Properties predicted by machine learning for possibly hypothetical materials.

ML-r2SCAN run on TiS on β-Ga2O3(100) finished: interface energy = -2.0 J/m2
ML-r2SCAN run on GaAs(001) with a Nb overlayer finished: interface energy = 0.2 J/m2
ML-r2SCAN run on ZnTe(001) with a TaNi3 overlayer finished: interface energy = 1.3 J/m2
ML-r2SCAN run on BP(001) with a TaV2 overlayer finished: interface energy = 0.7 J/m2
ML-r2SCAN run on PdH on In2AsP(110) finished: interface energy = -0.1 J/m2
ML-r2SCAN run on AlGaN2(000-1) with a Mg2Cu overlayer finished: interface energy = 0.8 J/m2
ML-r2SCAN run on TiB on 6H-SiC(0001) finished: interface energy = 1.7 J/m2
ML-r2SCAN run on Ge(111) with a VB overlayer finished: interface energy = 2.1 J/m2
ML-r2SCAN run on Pt2Si on ZnO(0001) finished: interface energy = 0.0 J/m2
ML-r2SCAN run on β-Ga2O3(001) with a Nb3Si2 overlayer finished: interface energy = 0.9 J/m2
ML-r2SCAN run on Ge(111) with a ZrOs overlayer finished: interface energy = 0.7 J/m2
ML-r2SCAN run on F-terminated diamond(001) with an Er3Si5 overlayer finished: interface energy = -2.9 J/m2